These calculated values have been blurred a little, so none is exact.

Within approximate r2SCAN+rVV10, the work of separation (WoS) for the cubic CdS(110)/Sc₂Te₃(001) interface comes to 1.30 J/m².
In the approximate DFT (r2SCAN) description of the Al₀.₂₅Ga₀.₇₅As/GaAs(001) heterojunction with an interfacial N_As defect (impurity sheet density 1.56×10¹⁴ cm⁻²), the shift in band alignment of Al₀.₂₅Ga₀.₇₅As with respect to GaAs is about 0.1 eV.
This section concerns a bilayer with BiOBr on top of GaS (remark: this method failed a lab check: barrier for holes), whose VBM of GaS relative to BiOBr in approximate r2SCAN+rVV10 with HSE06 band edges is 0.9 eV.
Approximate hybrid DFT (HSE06) predicts the transition level ε(+/3+) measured from the VBM for a N-on-O substitution in MgO to be about 0.05 eV.
Here the site-energy difference ΔE (Al₀.₅Ga₀.₅As interior − GaAs interior) for an interstitial copper atom at the interface of Al₀.₅Ga₀.₅As grown on (001)-oriented GaAs (impurity sheet density 1.56×10¹⁴ cm⁻²) is given by approximate hybrid DFT (HSE06) as -0.10 eV.
The short answer is that the approximate HSE06 (VASP, unrelaxed, k points: 2, spin orbit: False) change in electron barrier height (ΔΦ_B,n) for the Sn-on-Si defect in atomic layer 4 (site 1, next to 4 Si atoms) of the Si/amorphous Mo₀.₃₃Si₀.₆₇ junction, sample 3 is 0.01 eV.
Going by approximate DFT (r2SCAN), the binding energy of the complex (Mg_Ga⁻ + V_N³⁺ → (Mg_Ga-V_N)²⁺, positive if bound) for the vacancy-Mg pair (V_N–Mg_Ga) in GaN should be 1.4 eV.
If you need the energy barrier for three-dimensional migration for Cu-vacancy-assisted migration of Cu-site Ta in Cu, approximate DFT (r2SCAN) gives 0.61 eV.
Approximate hybrid DFT (HSE06) interface segregation energy with respect to a bulk-like site in In₀.₅Al₀.₅As for a substitutional Zn impurity (Al or In site) at the In₀.₅Al₀.₅As/InP(001) interface (impurity sheet density 1.43×10¹⁴ cm⁻²): -0.06 eV.
Approximate hybrid DFT (HSE06) | the Ta-Cl pair (Ta_Zr–Cl_O) in monoclinic O₂Zr | transition level ε(0/+) measured from the VBM | about 3.9 eV
In approximate hybrid DFT (HSE06), the energy barrier for three-dimensional migration associated with O-vacancy-assisted migration of O-site C in bixbyite O₃Y₂ (Ia-3, #206, net charge 0) is 2.4 eV.
